Values estimated by a neural network for possibly hypothetical materials (not first-principles results)

Q: What does ML-r2SCAN+rVV10 give for PtSn2(110)/P2O5(100) (remark: this method failed a lab check)?
A: The work of separation is 0.18 J/m².

Task: estimate the ML-r2SCAN+rVV10 result for Fe4N(100)/Ni2In3(0001) (remark: this method failed a lab check).
Answer: work of separation 3.01 J/m²

Task: estimate the ML-r2SCAN+rVV10 result for P-62m Pd2Si(11-21) on P-4m2 AlGaAs2(001) [zincblende (100)] (remark: this method failed a lab check).
Answer: work of separation 1.39 J/m²

Task: estimate the ML-r2SCAN+rVV10 result for tetragonal HfO2(101)/ZrSi(010) (remark: this method failed a lab check).
Answer: work of separation 1.42 J/m²

Q: What does ML-r2SCAN+rVV10 give for PdHg(110)/trigonal SiO2(10-10) (remark: this method failed a lab check)?
A: The work of separation is 1.54 J/m².

Q: What does ML-r2SCAN+rVV10 give for Ti3AlN(100)/ZnGa2O4(100) (remark: this method failed a lab check)?
A: The work of separation is 3.37 J/m².

Q: What does ML-r2SCAN+rVV10 give for K2O(111)/AlAs(110) (remark: this method failed a lab check)?
A: The work of separation is 0.33 J/m².

Q: What does ML-r2SCAN+rVV10 give for Ru5Si3(010)/rhombohedral CuAlO2(01-12) (remark: this method failed a lab check)?
A: The work of separation is 1.43 J/m².

Task: estimate the ML-r2SCAN+rVV10 result for RuO2(110)/Mn2Au(110) (remark: this method failed a lab check).
Answer: work of separation 2.70 J/m²

Task: estimate the ML-r2SCAN+rVV10 result for ZnIn2Se4(100)/In6S7(100), fit 2 (remark: this method failed a lab check).
Answer: work of separation 0.51 J/m²

Task: estimate the ML-r2SCAN+rVV10 result for Pt(111)/Cs2PtCl6(110) (remark: this method failed a lab check).
Answer: work of separation 0.51 J/m²

Q: What does ML-r2SCAN+rVV10 give for PrB6(111)/PdSe2(001) (remark: this method failed a lab check)?
A: The work of separation is 0.68 J/m².